At the ML-r2SCAN+rVV10 with HSE06 band edges level, P4/mbm Hf3Ge2(100) on Pbam PbZrO3(001) (remark: this method failed a lab check) shows an electron barrier of 0.3 eV.

According to ML-r2SCAN+rVV10 with HSE06 band edges, P6_3/mmc Nb2GaC (0001)/R-3c ErGaO3 (0001) (remark: this method failed a lab check; 4f levels left out) has an electron barrier of 1.7 eV.

At the ML-r2SCAN+rVV10 with HSE06 band edges level, Pm-3m ScAl3 (111)/Fm-3m Ba2MgWO6 (111) (remark: this method failed a lab check) shows an electron barrier of 0.5 eV.

According to ML-r2SCAN+rVV10 with HSE06 band edges, Fm-3m Pt (111)/P6_3/mmc Zr2N2S (0001) (remark: this method failed a lab check) has an electron barrier of 0.3 eV.

At the ML-r2SCAN+rVV10 with HSE06 band edges level, Pm-3m LaZn(100) on I4/mcm Ba3TiS5(001) (remark: this method failed a lab check) shows an electron barrier of 0.2 eV.

At the ML-r2SCAN+rVV10 with HSE06 band edges level, Fm-3m Cu(100) on F-43m BP(100) (remark: this method failed a lab check) shows an electron barrier of 1.3 eV.

At the ML-r2SCAN+rVV10 with HSE06 band edges level, Fm-3m ThP (100)/C2/m As2Te3 (100) (remark: this method failed a lab check) shows an electron barrier of 0.1 eV.

At the ML-r2SCAN+rVV10 with HSE06 band edges level, P6/mmm HfB2 (10-11)/I4mm Pb2ZrTiO6 (100) [perovskite (110)] (remark: this method failed a lab check) shows an electron barrier of 0.9 eV.

At the ML-r2SCAN+rVV10 with HSE06 band edges level, Pnma Ni2Si (101)/P6_3/mmc MoS2 (0001) (remark: this method failed a lab check) shows an electron barrier of 0.6 eV.

At the ML-r2SCAN+rVV10 with HSE06 band edges level, P2_1/c MoO2 (10-1)/C2/m Ga2O3 (100) (remark: this method failed a lab check) shows an electron barrier of 1.6 eV.

According to ML-r2SCAN+rVV10 with HSE06 band edges, P4/mmm CoPt (100)/F-43m CuI (110) (remark: this method failed a lab check) has an electron barrier of 1.6 eV.

According to ML-r2SCAN+rVV10 with HSE06 band edges, Pnma NiGe (101)/P-4m2 Si3Ge (110) [diamond structure (100)], fit 3 (remark: this method failed a lab check) has an electron barrier of 0.4 eV.